Surrogate-model predictions

We ran estimated r2SCAN+rVV10 on the Pna2_1 MgSiN2(010)/Pca2_1 ZrO2(100) interface and found that its interfacial work of separation is 3.02 J/m2.
We ran estimated r2SCAN+rVV10 on Pm-3m TmTl(111) on Pnma MoGe2(100) and found that its interfacial work of separation is 2.49 J/m2.
We ran estimated r2SCAN+rVV10 on the Fd-3m HfMo2(100)/I-42m Cu2ZnSiTe4(001) interface (remark: this method failed a lab check: work of separation) and found that its interfacial work of separation is 2.69 J/m2.
When Pm-3m ErMg(111) on F-43m GaP(110) is calculated with estimated r2SCAN+rVV10 (remark: this method failed a lab check: work of separation), the interfacial work of separation is 2.33 J/m2.
We ran estimated r2SCAN+rVV10 on P63/mcm Zr5Si3(10-10) on R32 Ni3S2(01-12) and found that its interfacial work of separation is 4.11 J/m2.
We ran estimated r2SCAN+rVV10 on the P6_3/mmc Ti(10-11)/P4_12_12 TeO2(100) interface (remark: this method failed a lab check: work of separation) and found that its interfacial work of separation is 6.53 J/m2.
We ran estimated r2SCAN+rVV10 on the Pnma SrCO3(101)/P2_1/c TaON(100) interface and found that its interfacial work of separation is 1.09 J/m2.
We ran estimated r2SCAN+rVV10 on the I4_1/a CaZnF4(112)/Fm-3m PbS(111) interface and found that its interfacial work of separation is 0.27 J/m2.
We ran estimated r2SCAN+rVV10 on the P6_3/mmc V2GaC(10-10)/Pm-3m NiAl(110) interface and found that its interfacial work of separation is 2.02 J/m2.
We ran estimated r2SCAN+rVV10 on P-3m1 Sb2Te(0001) on Pm-3m Cu3Au(100) and found that its interfacial work of separation is 1.47 J/m2.
We ran estimated r2SCAN+rVV10 on the Pm-3m FeRh(100)/P-6m2 WN(10-10) interface and found that its interfacial work of separation is 4.55 J/m2.
We ran estimated r2SCAN+rVV10 on the P-3m1 Ag2F(01-11)/Fm-3m Ir(111) interface and found that its interfacial work of separation is 2.24 J/m2.
When the Fd-3m HfMo2(100)/P-1 HfZrO4(001) [baddeleyite (001)] interface is calculated with estimated r2SCAN+rVV10 (remark: this method failed a lab check: work of separation), the interfacial work of separation is 2.97 J/m2.
We ran estimated r2SCAN+rVV10 on the P4_2/nmc Nb4O5(201)/P6_3/mmc InGaO3(0001) interface (remark: this method failed a lab check: work of separation) and found that its interfacial work of separation is 2.01 J/m2.
We ran estimated r2SCAN+rVV10 on the Pm-3m HoMg(100)/Fm-3m Pt(111) interface and found that its interfacial work of separation is 4.75 J/m2.
We ran estimated r2SCAN+rVV10 on a CuPd(110) coating on BeAl2O4(100) (olivine type) (remark: this method failed a lab check: a work of adhesion's change between two substrates) and found that its interfacial work of separation is 1.56 J/m2.
When the Pnma Sr2Si(100)/C2/c CaAl4O7(100) interface is calculated with estimated r2SCAN+rVV10, the interfacial work of separation is 1.02 J/m2.
We ran estimated r2SCAN+rVV10 on the Fm-3m Ir(110)/P6/mmm La10Si8O3(10-10) interface and found that its interfacial work of separation is 4.08 J/m2.
We ran estimated r2SCAN+rVV10 on the Fm-3m TbN(100)/P-1 CaGe2O5(010) interface and found that its interfacial work of separation is 1.13 J/m2.
We ran estimated r2SCAN+rVV10 on the Pm-3m Ti3InN(111)/Fm-3m Th(111) interface and found that its interfacial work of separation is 2.79 J/m2.
When P6/mmm AlB2(0001) on Fd-3m C(111) is calculated with estimated r2SCAN+rVV10 (remark: this method failed a lab check: work of separation), the interfacial work of separation is 5.22 J/m2.
When the Imm2 Cu2GeTe3(010)/P4_2/mnm TiO2(110) interface is calculated with estimated r2SCAN+rVV10 (remark: this method failed a lab check: work of separation), the interfacial work of separation is 0.24 J/m2.
We ran estimated r2SCAN+rVV10 on the Pmn2_1 Ag3PSe4(110)/Fm-3m RbBr(100) interface and found that its interfacial work of separation is 0.22 J/m2.
When the Im-3m W(110)/Pnma Sr2Ge(001) interface is calculated with estimated r2SCAN+rVV10 (remark: this method failed a lab check: work of separation), the interfacial work of separation is 2.05 J/m2.